Estimates, from a fitted model

compound | ML-estimated H_V [HV]
Re0.21Fe0.79: 705
Sr3Be6Cr2Sb8: 391
HoCr0.98Mo0.02B4: 2509
Yb0.6Er0.4: 37.6
Ge10H7: 301
Li2Ti2O5: 717
AgRuPtRh: 192
Bi1.49Sb0.51Pt: 508
Ge2ZnPr2: 445
ReGe2: 848
orthorhombic SrLuAgSe3 (Cmcm, orthorhombic): 176
Yb2Ni17: 323
Ti2C: 951
TbMgAgS3: 234
monoclinic MgW2O5 (C2/c, monoclinic): 1160
Ia-3 La1.6Ce0.4O3: 704